Estimates from a network trained on simulations for real and hypothetical materials.

| Compound | Method | Remark | ε(0) |
|---|---|---|---|
| a-SiO<sub>2</sub>-TiO<sub>2</sub>-Al<sub>2</sub>O<sub>3</sub> (40.2 mol% TiO<sub>2</sub> and 18.3 mol% Al<sub>2</sub>O<sub>3</sub>, balance SiO<sub>2</sub>) | ML-DFT-r2SCAN | a learned potential made the glass | 9 |
| amorphous Si72Mg22Ti6 oxide | ML-DFT-r2SCAN | a learned potential made the glass | 5.5 |
| amorphous Pb67Al33 oxide | ML-DFT-r2SCAN | a learned potential made the glass | 17 |
| a-Bi<sub>0.61</sub>Al<sub>0.39</sub>O<sub>1.5</sub> | ML-DFT-r2SCAN | a learned potential made the glass | 19 |
| amorphous BaO/Al<sub>2</sub>O<sub>3</sub>-doped ZrO<sub>2</sub> (13.9 mol% BaO and 7 mol% Al<sub>2</sub>O<sub>3</sub>) | ML-DFT-r2SCAN | a learned potential made the glass | 20 |
| a-Si<sub>0.61</sub>Hf<sub>0.35</sub>Ge<sub>0.04</sub>O<sub>2</sub> | ML-DFT-r2SCAN | a learned potential made the glass | 7.1 |
| a-SiO<sub>2</sub>-Y<sub>2</sub>O<sub>3</sub>-MgO (20 mol% MgO and 11.1 mol% Y<sub>2</sub>O<sub>3</sub>, balance SiO<sub>2</sub>) | ML-DFT-r2SCAN | a learned potential made the glass | 8 |
| amorphous MgO-doped Al<sub>2</sub>O<sub>3</sub> (24.6 mol% MgO) | ML-DFT-r2SCAN | a learned potential made the glass | 9 |
| amorphous Nb<sub>2</sub>O<sub>5</sub>/B<sub>2</sub>O<sub>3</sub>-doped SiO<sub>2</sub> (13 mol% Nb<sub>2</sub>O<sub>5</sub> and 5.3 mol% B<sub>2</sub>O<sub>3</sub>) | ML-DFT-r2SCAN | a learned potential made the glass | 5.5 |
| amorphous Al51Si30Co19 oxynitride with 9% N | ML-DFT-r2SCAN | a learned potential made the glass | 8 |
| amorphous La92Si8 oxide | ML-DFT-r2SCAN | a learned potential made the glass | 25 |
| a-Se<sub>58</sub>In<sub>42</sub> | ML-DFT-r2SCAN | a learned potential made the glass | 18 |
| a-ZrO<sub>2</sub>-TiO<sub>2</sub>-Sc<sub>2</sub>O<sub>3</sub>-HfO<sub>2</sub> (24.2 mol% TiO<sub>2</sub>, 14.3 mol% HfO<sub>2</sub> and 9.9 mol% Sc<sub>2</sub>O<sub>3</sub>, balance ZrO<sub>2</sub>) | ML-DFT-r2SCAN | a learned potential made the glass | 24 |
| a-Al<sub>2</sub>O<sub>3</sub>-TiO<sub>2</sub> (46.2 mol% TiO<sub>2</sub>, balance Al<sub>2</sub>O<sub>3</sub>) | ML-DFT-r2SCAN | a learned potential made the glass | 13 |
| a-Ca<sub>0.57</sub>Sr<sub>0.31</sub>Al<sub>0.12</sub>O<sub>x</sub>N<sub>y</sub> (N/(N+O) = 0.33) | ML-DFT-r2SCAN | a learned potential made the glass | 15 |
| a-Al<sub>2</sub>O<sub>3</sub>-La<sub>2</sub>O<sub>3</sub>-TiO<sub>2</sub> (33.3 mol% TiO<sub>2</sub> and 17.5 mol% La<sub>2</sub>O<sub>3</sub>, balance Al<sub>2</sub>O<sub>3</sub>) | ML-DFT-r2SCAN | a learned potential made the glass | 15 |
| a-Mo<sub>36</sub>H<sub>30</sub>W<sub>29</sub>Si<sub>5</sub> (1.649 g/cm3) | ML-DFT-r2SCAN | a learned potential made the glass | 15 |
| a-ZrO<sub>2</sub>-TiO<sub>2</sub>-Al<sub>2</sub>O<sub>3</sub>-HfO<sub>2</sub> (23.3 mol% TiO<sub>2</sub>, 11.6 mol% HfO<sub>2</sub> and 5.8 mol% Al<sub>2</sub>O<sub>3</sub>, balance ZrO<sub>2</sub>) | ML-DFT-r2SCAN | a learned potential made the glass | 22 |
| a-Si<sub>0.5</sub>Al<sub>0.4</sub>B<sub>0.1</sub>O<sub>x</sub>N<sub>y</sub> (N/(N+O) = 0.19) | ML-DFT-r2SCAN | a learned potential made the glass | 6.2 |
| a-Nb<sub>2</sub>O<sub>5</sub>-SiO<sub>2</sub>-Al<sub>2</sub>O<sub>3</sub> (29.1 mol% SiO<sub>2</sub> and 5.1 mol% Al<sub>2</sub>O<sub>3</sub>, balance Nb<sub>2</sub>O<sub>5</sub>) | ML-DFT-r2SCAN | a learned potential made the glass | 17 |
| amorphous Te68Ge32 oxide | ML-DFT-r2SCAN | a learned potential made the glass | 16 |
| a-Al<sub>2</sub>O<sub>3</sub>-GeO<sub>2</sub>-P<sub>2</sub>O<sub>5</sub>-SiO<sub>2</sub> (26.7 mol% GeO<sub>2</sub>, 13.3 mol% P<sub>2</sub>O<sub>5</sub> and 6.7 mol% SiO<sub>2</sub>, balance Al<sub>2</sub>O<sub>3</sub>) | ML-DFT-r2SCAN | a learned potential made the glass | 7.1 |
| amorphous As24Sb65Se11 | ML-DFT-r2SCAN | a learned potential made the glass | 38 |
| a-Si<sub>0.94</sub>Pb<sub>0.06</sub>O<sub>x</sub>N<sub>y</sub> (N/(N+O) = 0.2) | ML-DFT-r2SCAN | a learned potential made the glass | 5.4 |